Surrogate-model predictions for known or invented materials (not simulated directly).

According to ML-DFT (r2SCAN), a ZnSiAsP(010) slab (space group #9) (from the bulk band edges) has an ionization energy of 5.40 eV.

According to ML-hybrid DFT (HSE06), the (112) surface of AgCuAl2S4 (space group I-42m) (from the bulk band edges) has an ionization energy of 6.14 eV.

According to ML-DFT (r2SCAN), a hafnium titanate(101) slab (space group #88) (from the bulk band edges) has an ionization energy of 6.40 eV.

According to ML-hybrid DFT (HSE06), a NbCrPdO₆(100) slab (space group #102) (from the bulk band edges) has an ionization energy of 8.14 eV.